Rough figures, taken from calculations and perturbed at random

wurtzite GaN, B atom occupying a Ga site next to Mn in place of one Ga atom; approximate HSE06; binding energy evaluated at mid-gap: 0.32 eV
CaF2 (Fm-3m), Y on Ca's site next to Y on Ca's site; approximate HSE06; energy gain upon Y_Ca(+1) + Y_Ca(+1) → Y_Ca–Y_Ca(+2): -0.08 eV
zinc-blende InP, magnesium substituting for indium next to silicon substituting for indium; approximate HSE06; binding energy (positive if they attract) (Mg_In(-1) + Si_In(+1) → Mg_In–Si_In(0)): 0.18 eV
diamond cubic Si, nearest-neighbor pair of an oxygen interstitial and a silicon vacancy; approximate HSE06; binding energy at E_F = mid-gap: 1.71 eV
4H-SiC, Ge on Si's site next to Mg on Si's site; approximate HSE06; pair binding energy (Ge_Si(0) + Mg_Si(+1) → Ge_Si–Mg_Si(+1)): -0.09 eV
monoclinic ZrO2, Hf on Zr's site next to a vacancy of O; approximate HSE06; binding energy of the neutral pair: -0.36 eV
monoclinic HfO2 (P21/c), Ti replacing a Hf atom beside a Sc atom occupying a Hf site; approximate HSE06; complex binding energy with E_F at mid-gap: 0.27 eV
bixbyite In2O3 (Ia-3), Hf at an In site next to a W atom occupying an In site; approximate HSE06; pair binding energy (Hf_In(+1) + W_In(+3) + e⁻ → Hf_In–W_In(+3)): -0.61 eV
BN (F-43m), Be substituting for B immediately neighbouring the Be_B substitutional defect; approximate HSE06 (remark: a level of Be_B–Be_B(0) may be missing); binding energy (attraction positive) for Be_B(-1) + Be_B(-1) + 2 h⁺ → Be_B–Be_B(0): 0.69 eV
diamond-cubic Ge (Fd-3m), Ga_Ge-Li_i complex; approximate HSE06; binding energy at E_F = mid-gap: 0.26 eV
2H-MoS2 (P63/mmc), nearest-neighbor pair of F replacing a S atom and F on the S site; approximate HSE06; E_B (neutral): 0.08 eV
rhombohedral LaAlO3 (R-3c), nearest-neighbor pair of a H_i interstitial and a vacancy on the Al site; approximate HSE06 (remark: the host may rearrange around v_Al–H_i(+1)); binding energy of the complex formed via v_Al(0) + H_i(+1) → v_Al–H_i(+1): 2.14 eV
α-Al2O3, Zn at an Al site beside Cl replacing an O atom; approximate HSE06; E_B (neutral): 8.15 eV
wurtzite AlN (P63mc), first-neighbour pair formed by S occupying one N site and the S-on-N substitution; approximate HSE06; binding energy with the Fermi level at the conduction band's bottom: 0.08 eV
beta-Si3N4, interstitial O and an extra O atom between lattice sites on neighbouring sites; approximate HSE06 (remark: O_i–O_i can rearrange into a lower defect); binding energy (positive if they attract) (between neutral defects): 1.41 eV
zircon-type HfSiO4, F atom occupying an O site next to a Ti_Hf substitution; approximate HSE06; binding energy (positive if they attract) (between neutral defects): 3.31 eV
ZB GaAs, O substituting for As as a nearest neighbour of substitutional O on the As site; approximate HSE06 (remark: the host may rearrange around O_As–O_As(0)); binding energy with pair and constituents neutral: 1.47 eV
cubic BAs (F-43m), C_As-H_i complex; approximate HSE06; binding energy of the complex formed via C_As(-1) + H_i(0) → C_As–H_i(-1): 1.04 eV